## VPd6Ni (P4/mmm)
ML-r²SCAN results
transverse sound speed: 2.50 km/s